Machine-learning estimates, not calculations

Within estimated DFT-HSE06, Hf-site Lu neighboring Hf-site Sn (Lu(Hf)–Sn(Hf)) in monoclinic hafnia (P2₁/c, #14) (remark: shallow levels aren't counted) is found to have a transition level below conduction band (+1/0) of 5.45 eV.